Properties predicted by machine learning for known or invented materials.

[ML-r2SCAN+rVV10] K3SbO4(10-1) (P2/c): E_vac − E_VBM = 3.9 eV
[ML-r2SCAN] GdZrO4(10-1) (C2/m): E_vac − E_VBM = 6.0 eV
[ML-r2SCAN] YAs3S6(20-1) (P2_1/m): E_vac − E_VBM = 5.6 eV
[ML-r2SCAN] BaBeO2(01-12) (P3_121): E_vac − E_VBM = 4.4 eV
[ML-r2SCAN] Ca(OH)F (Pmn21), (010) surface: E_vac − E_VBM = 6.3 eV
[ML-r2SCAN+rVV10] NaIn5Se8(100) (F-43m): E_vac − E_VBM = 5.7 eV
[ML-r2SCAN] Cs2K4Ca3Br8Cl4 (P-1), (010) surface: E_vac − E_VBM = 6.3 eV
[ML-r2SCAN] LiBa3AgIrO9(10-12) (P6_3mc): E_vac − E_VBM = 4.8 eV
[ML-r2SCAN+rVV10] Tl2YAcSe4(111) (P2/m): E_vac − E_VBM = 4.6 eV
[ML-r2SCAN] Ba3ZnNb2O9 (P-3m1), (0001) surface: E_vac − E_VBM = 4.7 eV
[ML-r2SCAN+U] KTl2WF6(100) (Fm-3m): E_vac − E_VBM = 4.2 eV
[ML-r2SCAN] Sr2PdSe(101) (I4_1/amd): E_vac − E_VBM = 3.2 eV
[ML-r2SCAN+rVV10] Ag2PO4 (P-1), (010) surface: E_vac − E_VBM = 6.8 eV
[ML-r2SCAN] RbSbOAt4 (C2), (100) surface: E_vac − E_VBM = 5.8 eV
[ML-r2SCAN+rVV10] LiNbO2(0001) (P6_3/mmc): E_vac − E_VBM = 1.7 eV
[ML-r2SCAN+D4] Y2Pd2CCl12(101) (P4bm): E_vac − E_VBM = 7.1 eV
[ML-r2SCAN] MgSiP2(100) (Pna2_1): E_vac − E_VBM = 5.4 eV
[ML-r2SCAN+rVV10] LiMgGaTe3 (I-42d), (110) surface: E_vac − E_VBM = 5.8 eV
[ML-r2SCAN] La7AlO12 (R-3), (21-34) surface: E_vac − E_VBM = 4.1 eV
[ML-r2SCAN+U+rVV10] CuSc2O4 (P42/mbc), (100) surface: E_vac − E_VBM = 6.4 eV
[ML-r2SCAN+U] Ba2La2MnW2O12 (P1), (010) surface: E_vac − E_VBM = 4.7 eV
[ML-r2SCAN+rVV10] Zn4In2As3Cl5 (Pmm2), (010) surface: E_vac − E_VBM = 6.2 eV
[ML-r2SCAN+rVV10] Cu2S(10-10) (P-31c): E_vac − E_VBM = 4.9 eV
[ML-r2SCAN+rVV10] Tm2O2Te(01-11) (P-3m1) (remark: 4f levels left out): E_vac − E_VBM = 4.2 eV
[ML-r2SCAN] BiAuS2(11-20) (P6_3/mmc): E_vac − E_VBM = 5.2 eV
[ML-r2SCAN] Ti2SnO5(010) (Pmmn): E_vac − E_VBM = 5.4 eV
[ML-r2SCAN+rVV10] Rb2GdLuO4(110) (P2/m): E_vac − E_VBM = 3.4 eV
[ML-r2SCAN+rVV10] Li2HgGeSe4(102) (I-42m): E_vac − E_VBM = 5.8 eV
[ML-r2SCAN] La3Ti4Si2N11(100) (P4bm): E_vac − E_VBM = 4.2 eV
[ML-r2SCAN] Cs12CdI14(14-50) (R-3): E_vac − E_VBM = 5.2 eV
[ML-r2SCAN+U] Mg2TiON2(10-12) (P-3m1): E_vac − E_VBM = 4.3 eV
[ML-r2SCAN+rVV10] Ba2AgSb(111) (Fm-3m): E_vac − E_VBM = 2.6 eV